1. La$_8$Ni$_2$PdPt$_2$Au$_3$ [I$\bar{4}$3m, cubic]: ML-r2SCAN meta-GGA average sound velocity 1.6 km s⁻¹
2. Sr3HfZnIn2Co [R3]: ML-r2SCAN meta-GGA elastic stiffness constant C$_{12}$ 27 GPa
3. RbCdCrF$_6$ [Cc, monoclinic]: ML-r2SCAN+U+rVV10 shifted to the HSE06 gap energy at which direct absorption first reaches 1 per micrometre 5.9 eV
4. In$_{20}$Se$_4$N$_{15}$ [Pmma, orthorhombic]: ML-r2SCAN meta-GGA theoretical density 6.8 g cm⁻³
5. K2Sn2Se5 [Cmcm]: ML-HSE06 hybrid DFT estimated E$_g$^dir 2.0 eV
6. C3H9ITi6O [P-1]: ML-r2SCAN+rVV10 estimated band gap with SOC 0.1 eV
7. PoSeS [P2$_1$/m, monoclinic]: ML-r2SCAN+rVV10 shifted to the HSE06 gap zero-frequency electronic birefringence Δn(0) 0.6
8. Rh$_2$HfSi [Pnma, orthorhombic]: ML-r2SCAN meta-GGA binding energy per atom relative to free atoms (SOC included) 6.3 eV atom⁻¹
9. ScAl$_4$Ga$_{11}$Cu$_{18}$ [Pmn2$_1$, orthorhombic]: ML-r2SCAN meta-GGA sound velocity v$_T$ (shear mode) 2.7 km s⁻¹
10. Sc$_2$ZrO$_5$ [P6$_3$/mmc, hexagonal]: ML-r2SCAN meta-GGA theoretical density 4.1 g cm⁻³
11. TiRh$_3$In$_2$ [Cmmm, orthorhombic]: ML-r2SCAN meta-GGA interband contribution to ε$_2$ at 0.5 eV 37
12. BaRuTeO6 [P312], at 300 K: ML-r2SCAN meta-GGA lattice component of thermal conductivity (κ$_l$) 5 W/(m K)
13. Zn$_2$K$_2$S$_6$ [C2/m, monoclinic]: ML-r2SCAN+rVV10 net magnetic moment μ 0.00 μB per atom
14. La2Pd3Li4Sn [P-4m2]: ML-r2SCAN meta-GGA interband contribution to ε$_2$ at 5 eV 5.6
15. HgGe3MoN2O14 [R-3]: ML-r2SCAN meta-GGA m$_{dh}$* 11 m_0
16. lead diselenide [Fdd2, orthorhombic]: ML-r2SCAN+rVV10 and r2SCAN highest polar longitudinal optical phonon frequency 212 cm⁻¹